Estimates for ideal, clean interfaces

Pnma Nb2C(011) on R-3m Pt2Te3(0001) by estimated r2SCAN+rVV10 -> work of separation 1.43 J/m²
tetragonal V3B2 (100)/tetragonal YSi2 (103) interface by estimated r2SCAN+rVV10 -> work of separation 3.45 J/m²